This document contains no calculations or measurements, only machine-learned estimates of what each named method would give. Some random noise has been added.

Based on surrogate r2SCAN, the relaxed separation work (lower of the values for leaving the impurity on the film or on the substrate) for a film of Ca(111) on Sc2O3(110) (bixbyite type) with 12.5 Al atoms per square nanometre at the interface (remark: not checked against measurements) is estimated at about 1.22 J/m2.
Evaluating the impurity-modified work of separation for the Ag(111)/B-terminated TaB2(0001) (aluminium diboride type) interface after the addition of H at 1/3 monolayer coverage (remark: not checked against measurements) with surrogate r2SCAN gives about 1.2 J/m2.
Using surrogate r2SCAN, we find that the relaxed film-substrate work of separation for a layer of Cr(110) on a substrate of NaF(001) (rock salt type) with an amount of F equivalent to 1/2 ML sandwiched between them (remark: not checked against measurements) is 0.08 J/m2.
This section concerns an overlayer of Tl(0001) on TiC(001) (rock salt type) with C at a dose of 1.3e15 cm^-2 at the buried interface (remark: not checked against measurements), whose relaxed separation work (lower of the values for leaving the impurity on the film or on the substrate) in surrogate r2SCAN is 1.2 J/m2.
Evaluating the film-substrate work of separation (including relaxation, with the impurity remaining on the surface where it is more stable) for an overlayer of Pt3Sn(111) on S-terminated Ti2SC(0001) (211 MAX type) with 8.7 atoms/nm² of Mn at the buried interface (remark: this method has passed no lab check, and failed one on pairs that react) with surrogate r2SCAN+rVV10 gives about 3.2 J/m2.
Evaluating the relaxed film-substrate work of separation for Ni(001) in contact with RuO2(110) (rutile type) across an interface containing Ti impurities at 7.7e14 cm⁻² (remark: this method has passed no lab check, and failed one on pairs that react) with surrogate r2SCAN+rVV10 gives 2.91 J/m2.
Checked the surrogate r2SCAN+rVV10 relaxed interfacial work of separation for the interface between Sn(100) and CeO2(111) (fluorite type) containing 10.5 atoms/nm² of Cl (remark: this method failed a lab check: a work of adhesion's change between two substrates) and got about 0.6 J/m2.
When Cu(001) deposited over O at 2/3 monolayer coverage on TiO2-terminated BaTiO3(001) (cubic perovskite type) (remark: this method failed a lab check: a work of adhesion's change between two substrates) is treated with surrogate r2SCAN+rVV10, the relaxed film-substrate work of separation is 0.6 J/m2.
For Tl(0001) bonded to TaN-terminated Ta2N(11-21) (ε-Fe2N type) with Cl at a dose of 8.8e14 cm^-2 in between (remark: this method has passed no lab check, and failed one on pairs that react), the relaxed separation work (lower of the values for leaving the impurity on the film or on the substrate) at the surrogate r2SCAN+rVV10 level of theory is 0.6 J/m2.
The relaxed work of separation (impurity left on the energetically preferred surface) obtained with surrogate r2SCAN for MgWO4(010) (wolframite type) coated with Au(111), with 5.1 atoms of H per square nanometre at the boundary (remark: not checked against measurements) is 0.05 J/m2.
According to surrogate r2SCAN, the work of separation (relaxed separated slabs minus the joined interface, per unit area, with the impurity on its preferred side) for a layer of Pb(111) on a substrate of Sr-terminated SrVO3(001) (cubic perovskite type) with 10.3 B atoms per square nanometre sandwiched between them (remark: not checked against measurements) equals 0.6 J/m2.
The value we adopt for the surrogate r2SCAN work of separation (relaxed, with the impurity staying on whichever surface gives the lower energy) of the interface between Pb(111) and Pb-terminated PbTiO3(100) (tetragonal perovskite type) containing a sheet density of 9.8e14 S atoms per cm² (remark: not checked against measurements) is 0.0 J/m2.
Question: For the Rh(001)/MoN(10-11) (δ-MoN type) interface after the addition of 1.0e15 O atoms per square centimetre (remark: this method has passed no lab check, and failed one on pairs that react), what is the relaxed work of separation in surrogate r2SCAN+rVV10? Answer: 1.9 J/m2.
For Ru(0001) on PbO(001) (litharge type) with an amount of S equivalent to 2/3 ML where the two meet (remark: this method failed a lab check: a work of adhesion's change between two substrates), the relaxed work of separation at the surrogate r2SCAN+rVV10 level of theory is 0.3 J/m2.
